Output of a DFT surrogate for possibly hypothetical materials (not simulated directly)

Task: estimate the ML model of the study of adsorption in HSE06 (starting from r2SCAN's structures) result for the (116) surface plane of CaTa6CN8 (I4/mmm).
Answer: Ead of H using HSE06 -0.67 eV

Q: What does ML-RPBE give for the (100) surface plane of LaMgAsO (P42/mcm)?
A: The DFT (RPBE) adsorption energy for S* is -0.83 eV.

Task: estimate the ML-r²SCAN result for the (110) surface of La3Pd4H12 (Im-3m).
Answer: r²SCAN ΔE_ads(S) -2.00 eV

Task: estimate the ML-r²SCAN result for the (131) surface of Sn4MgO2 (Cmcm).
Answer: r²SCAN ΔE_ads(H) -0.30 eV

Q: What does ML-BEEF-vdW, on RPBE's structures give for the (001) surface plane of DyMg3CoB3 (P4/nmm)?
A: The energy of adsorption Ead of hydrogen at the BEEF-vdW level is -0.32 eV.

Task: estimate the ML model of the study of adsorption in HSE06+D4 (starting from r2SCAN's structures) result for the (331) surface plane of Ru2NbGe (Fm-3m).
Answer: E_ads of CO (HSE06+D4) -2.08 eV

Task: estimate the ML-RPBE result for the (100) surface plane of FeAl2O4 spinel.
Answer: DFT (RPBE) adsorption energy for H* -0.38 eV

Task: estimate the ML-r²SCAN result for the (301) surface of CoAg8 (I4/mmm).
Answer: r²SCAN ΔE_ads(H) -0.20 eV

Task: estimate the ML-RPBE result for the (011) surface plane of Na2PtBiSn2 (P21/c).
Answer: DFT (RPBE) adsorption energy for H* -0.03 eV

Q: What does ML-RPBE give for the (112) surface plane of MnPt6In (I4)?
A: The DFT (RPBE) adsorption energy for C* is 2.04 eV.

Q: What does ML-RPBE give for the (0001) surface plane of Gd2Au7 (R-3m)?
A: The E_ads of CH3 (RPBE) is 0.91 eV.

Q: What does ML-r²SCAN give for the (100) surface of YIrPdSi2 (I-4m2)?
A: The r²SCAN ΔE_ads(H) is -0.66 eV.

Task: estimate the ML model of the study of adsorption in HSE06+D4 (starting from r2SCAN's structures) result for the (10-12) surface plane of Zr3C2Bi (P63/mmc).
Answer: ΔE_N* (HSE06+D4) -1.76 eV

Q: What does an ML model of the study of adsorption in HSE06+D4 (starting from r2SCAN's structures) give for the (22-1) surface of InAsTe3 (Cm)?
A: The ΔE_N* (HSE06+D4) is 1.74 eV.

Q: What does ML-r²SCAN give for the (11-21) surface plane of GdCuSn (P-62m)?
A: The r²SCAN ΔE_ads(F) is -2.71 eV.

Task: estimate the ML model of the study of adsorption in HSE06+D4 (starting from r2SCAN's structures) result for the (105) surface plane of MnCuAu (I4mm).
Answer: ΔE_H* (HSE06+D4) -0.32 eV

Q: What does an ML model of the study of adsorption in HSE06+D4 (starting from r2SCAN's structures) give for the (101) surface of Ca2IrSi2 (C2/m)?
A: The ΔE_S* (HSE06+D4) is -2.64 eV.

Q: What does ML-RPBE give for the (01-11) surface plane of Ga2In4O9 (P-3c1)?
A: The E_ads of OH (RPBE) is 1.05 eV.

Task: estimate the ML-RPBE result for the (311) surface plane of L21 Fe2TiAl.
Answer: E_ads of CH3 (RPBE) 0.28 eV

Q: What does ML-RPBE give for the (001) surface plane of Ti2NbB2 (I4/mmm)?
A: The DFT (RPBE) adsorption energy for C* is -0.24 eV.

Task: estimate the ML model of the study of adsorption in HSE06 (starting from r2SCAN's structures) result for the (110) surface plane of Co2Be9Ge (P-4m2).
Answer: Ead of H using HSE06 -0.90 eV

Q: What does ML-RPBE give for the (010) surface of Y2Sc9Ir3 (C2/c)?
A: The DFT (RPBE) adsorption energy for H* is -0.91 eV.

Q: What does ML-RPBE give for the (01-18) surface of NiCa3O4 (R-3m)?
A: The DFT (RPBE) adsorption energy for H* is 0.26 eV.

Task: estimate the ML model of the study of adsorption in HSE06+D4 (starting from r2SCAN's structures) result for the (120) surface plane of BiAlO3 (Pmc21).
Answer: E_ads of CO (HSE06+D4) -0.55 eV